Approximate values from a learned model (not first-principles results):

ML-r²SCAN run on TiVPtZn in #216 finished: predicted bandgap = 0.04 eV
ML-r²SCAN run on La2Pd5Zn5 in Pmmm finished: shear modulus of elasticity = 40.9 GPa
ML-r²SCAN run on TlThSe2F in #11 finished: mh* = 0.96 m_e
ML-HSE06 + SOC run on InP0.4375Sb0.5625/In0.1875Al0.8125Sb on GaSb(110) (remark: this method failed a lab check) finished: CBO (In0.1875Al0.8125Sb relative to InP0.4375Sb0.5625) = 0.80 eV
ML-r2SCAN with hybrid band edges run on amorphous As0.8La0.2O2.3 on GaN (remark: a learned potential made the glass; this method failed a lab check) finished: CBO (As0.8La0.2O2.3 relative to GaN) = 1.71 eV
ML-r2SCAN with HSE06's shift run on amorphous Sn19.4P11.9O68.7 (remark: a learned potential made the glass; this method failed a lab check) finished: predicted Tauc bandgap Eg = 3.37 eV
ML-r²SCAN run on Ta2ReCo9 in P4/nbm finished: compression modulus = 238 GPa
ML-r²SCAN run on crystalline V/a-HfSiO4 interface (remark: a learned potential made the glass) finished: W_sep (unrelaxed) = 2.82 J m-2
ML-r2SCAN+rVV10 run on InGaSe in P3m1 finished: plasma frequency ωp = 4.76 eV
ML-r2SCAN+D3 run on amorphous germanium-arsenic-selenium (36 at.% Ge, 7 at.% As and 57 at.% Se) (remark: a learned potential made the glass) finished: energy of formation = -0.14 eV per atom
ML-r2SCAN+rVV10 run on ZrMo2(111) (Fd-3m) on NdSb(100) (Fm-3m) (remark: this method failed a lab check) finished: work of separation (WoS) = 2.60 J m-2
ML-r²SCAN run on ZrNb2V9 in #166 finished: electrical resistivity at 300 K = 161 μΩ cm
ML-r2SCAN with HSE06 band edges run on YSb3Te6 in #11, antisite antimony on the yttrium sublattice (Sb_Y), in the growth regime where the defect forms most readily (remark: further charges may be stable) finished: defect formation energy with EF halfway between the VBM and CBM = 0.02 eV
ML-r2SCAN, from the Fermi surface run on Ta2MnAl3 in #166 finished: mean plasma energy ħω_p = 2.24 eV
ML-RPBE run on PtRuTe in P213, (100) surface finished: oxygen adsorption energy calculated with the RPBE functional = 1.36 eV
ML-r2SCAN+U run on CaZnMnF6 in #5 finished: predicted bandgap = 3.83 eV
ML-r2SCAN+rVV10 run on BaLaAgS3 in Pnma finished: predicted bandgap = 2.01 eV
ML-HSE run on HfZrN2Br2 in #25 finished: predicted bandgap = 2.91 eV
ML-r²SCAN run on Np3Se4 in #220 finished: ΔHf = -1.82 eV per atom
ML-r2SCAN+U run on Bi2CuCoO6 in #11, neutral oxygen vacancy (V_O), O-rich regime finished: E_form = 0.65 eV
ML-r²SCAN run on Cu2GaTe2S(1 1 0) in #9 finished: WF = 5.33 eV
ML-GGA-PBEsol run on Cs2NaLiIrO4 in Pnma finished: shear modulus of elasticity = 16.3 GPa
ML-r2SCAN+rVV10 with HSE06 band edges run on caesium magnesium bromide (CsMgBr3) in #194, antisite magnesium on the cesium sublattice (Mg_Cs) (remark: further charges may be stable) finished: ε(0/+1) − Ev = 3.60 eV
ML-HSE run on Ti2Ta2O9 in #65 finished: predicted bandgap = 3.20 eV
ML-r²SCAN run on Sc3Rh4Al in #139, neutral scandium vacancy (V_Sc), Sc-rich regime finished: E_form = 3.32 eV
ML-HSE run on AcScSiSe5(1 0 -1) in #12, from the bulk band edges finished: VBM depth below vacuum = 6.13 eV
ML-r2SCAN+rVV10 run on Lu3Cu3Si3Se9S2 in #2 finished: average electron effective mass = 0.85 m_e
ML-r2SCAN+rVV10 run on monolayer phosphorene on Mo(100) finished: Wad (unrelaxed) = 6.31 J m-2
ML-r2SCAN+rVV10 run on Ac5Sb4F3 in #10 finished: average electron effective mass = 0.35 m_e
ML-r²SCAN run on Cs2SrEuBi2(1 0 0) in #115 finished: VBM depth below vacuum = 1.78 eV
ML-r²SCAN run on amorphous SiO2/HfO2 with an oxide layer of 50% In and 50% Hg (remark: a learned potential made the glass; this method failed a lab check; the HfO2 is largely crystalline) finished: ΔVth = -0.519 V
ML-r²SCAN run on CsPr(TiS3)2 in #2 finished: mh* = 1.04 m_e